Calculated results with some random noise added

1. monoclinic HfO2 [P21/c], complex of a Si_Hf substitution and interstitial fluorine: approximate HSE06 (remark: the host may rearrange around Si_Hf–F_i(0); Si_Hf–F_i can rearrange into a lower defect) location of ε(0/-1) above the valence band edge 1.03 eV